{"formula": "Dy2Ru2O7", "sg": "Fd-3m, No. 227", "case": "migration of the O vacancy, ion charge: -2, path: the easiest", "xc": "ML-HSE06 on a learned potential's paths", "migration barrier E_m [eV]": 0.70}
{"formula": "MgP2", "sg": "P43212", "case": "Mg migration by the vacancy mechanism, charge: 2, path: the easiest", "xc": "ML-HSE06 on a learned potential's paths", "migration barrier E_m [eV]": 0.74}